Approximate values from a learned model for real and hypothetical materials.

Fm-3m Al(111) on P42/mnm MgF2(110) by ML-r²SCAN+rVV10 with HSE06 band edges (remark: this method failed a lab check) → E_c − E_F at the interface 2.22 eV